Actually the ML-estimated electron effective mass of GaOF is 1.2 m₀.